Predictions of a model fitted to DFT for materials that may not exist:

According to ML-DFT-r2SCAN, Mo$_6$RhZn (space group I4/mmm, no. 139) has an interband ε2 (2 eV) of 36.

According to ML-DFT-r2SCAN, Al$_7$Zn$_{24}$Co (space group P6/mmm, no. 191) has an interband ε2 (3 eV) of 15.

According to ML-r²SCAN+rVV10, TbGeBi (space group Cmcm, no. 63) has a states at the Fermi level of 0.30 per eV per atom.

According to ML-DFT-r2SCAN, a CuGa$_2$S(TeS$_3$)$_3$(001) slab (space group Pmna, no. 53) has a filled surface states above valence top of 0.13 eV.

At the ML-DFT-r2SCAN level, amorphous Mo-B-Pb-W alloy (35 at.% B, 8 at.% Pb and 6 at.% W, balance Mo) (remark: a learned potential made the glass) shows a mean coordination of 11.

According to ML-DFT-r2SCAN, ScFe$_6$Nb$_6$ (space group Immm, no. 71) has a magnetisation of 0.32 T.

According to ML-r²SCAN+rVV10, the Cr$_5$B$_3$(101)/Na$_4$OI$_2$(001) interface has a shortest distance across of 2.6 Å.

At the ML-DFT-r2SCAN level, CsBiS2 (space group C2/c) (at 300 K) shows a tunnelling percent of conductivity of 20.

According to ML-r²SCAN+rVV10, C$_{16}$H$_{14}$CdN$_2$O$_6$ (space group P$\bar{1}$, no. 2) has a hole density of states mass of 9 m_e.

At the ML-r²SCAN+U level, Sr$_2$NiRhO$_6$ (space group I4/m, no. 87) shows a vibrational free energy (600 K) of -74 meV/atom.

According to ML-DFT-r2SCAN, a Mg$_3$Rh$_2$O$_5$F$_2$(001) slab (space group I4/mmm, no. 139) has a predicted gap at face of 0.9 eV.

According to ML-r²SCAN+rVV10, amorphous Nb45Ti30W16La9 oxide (remark: a learned potential made the glass) has a mean bond length of 2.00 Å.